Values estimated by a neural network for materials that may not exist (not calculations).

ML-r2SCAN gives ZnCdAs2O7 [P-1] (remark: without LO-TO splitting) a highest zone-center phonon frequency of 906 cm⁻¹.

ML-r2SCAN+U predicts that Mg2NiO3 [Immm] (remark: without LO-TO splitting) has a highest zone-center phonon frequency of 543 cm⁻¹.